Rough figures, taken from calculations and perturbed at random

Q: What does approximate hybrid DFT (HSE06) give for the As$_{\mathrm{N}}$–Sn$_{\mathrm{Ga}}$ complex in hexagonal GaN?
A: The pair binding energy (positive = bound) for (As$_{\mathrm{N}}$-Sn$_{\mathrm{Ga}}$) (q = +1) formed from As$_{\mathrm{N}}$ (q = 0) + Sn$_{\mathrm{Ga}}$ (q = +1) is -0.43 eV.

Q: What does approximate hybrid DFT (HSE06) give for Cl on O's site next to N on O's site in monoclinic ZrO2 (space group P21/c)?
A: The pair binding energy (positive = bound) for (Cl$_{\mathrm{O}}$-N$_{\mathrm{O}}$) (q = -1) formed from Cl$_{\mathrm{O}}$ (q = 0) + N$_{\mathrm{O}}$ (q = -1) is -0.06 eV.

Task: estimate the approximate hybrid DFT (HSE06) result for Ga on Al's site next to a vacancy of Al in theta-Al2O3 (space group C2/m) (remark: Ga_Al–v_Al(-3) may not be converged; v_Al(-3) may not be converged).
Answer: pair binding energy (positive = bound) for (Ga$_{\mathrm{Al}}$-V$_{\mathrm{Al}}$) (q = -3) formed from Ga$_{\mathrm{Al}}$ (q = 0) + V$_{\mathrm{Al}}$ (q = -3) 0.18 eV

Task: estimate the approximate hybrid DFT (HSE06) result for the In$_{\mathrm{Si}}$–C$_{\mathrm{i}}$ complex in c-Si.
Answer: pair binding energy (positive = bound) for (In$_{\mathrm{Si}}$-C$_{\mathrm{i}}$) (q = -1) formed from In$_{\mathrm{Si}}$ (q = -1) + C$_{\mathrm{i}}$ (q = 0) 0.74 eV

Task: estimate the approximate hybrid DFT (HSE06) result for the Be$_{\mathrm{Al}}$–H$_{\mathrm{i}}$ complex in wurtzite AlN (space group P6$_{3}$mc, hexagonal).
Answer: pair binding energy (positive = bound) for E$_{F}$ at the CBM -1.05 eV

Q: What does approximate hybrid DFT (HSE06) give for the Ca$_{\mathrm{Hf}}$–N$_{\mathrm{O}}$ complex in monoclinic HfO$_{2}$ (remark: the host may rearrange around Ca_Hf(0))?
A: The pair binding energy (positive = bound) for neutral defects is 2.91 eV.